Machine-learning estimates, not calculations

Within ML-predicted HSE06, the (Ta_Hf–Be_Zr) defect complex in ordered Hf0.5Zr0.5O2 (Pc) (ordered alloy) (remark: shallow levels aren't counted) is found to have a transition level ε(2-/3-) measured from the VBM of 5.27 eV.